Machine-learning estimates, not calculations

compound  method  remark  separation work [J m-2]
R-3m Bi3Se4(0001) on Fm-3m Co(110)  estimated r²SCAN+rVV10  -  2.2
P6/mmm TiB2 (10-12)/P4/mmm MnPt (001) interface  estimated r²SCAN+rVV10  -  4.36
Pnma Sr3SiO(010) on Pnna GeAsSe(001)  estimated r²SCAN+rVV10  -  0.75
Pm-3m TlCl (110)/F-43m ZnS (110) interface  estimated r²SCAN+rVV10  -  0.64
P4/mmm FePt(101) on I4/mmm KAgO(110)  estimated r²SCAN+rVV10  this method failed a lab check: work of separation  0.63
R-3c LaCuO3 (01-12)/I-42d CaGeN2 (100) interface  estimated r²SCAN+rVV10  this method failed a lab check: work of separation  2.89
Fm-3m YP (100)/Im-3m W (100) interface  estimated r²SCAN+rVV10  -  2.78
Pm-3m VIr3 (110)/Cmcm Pd3S (110) interface  estimated r²SCAN+rVV10  -  4.25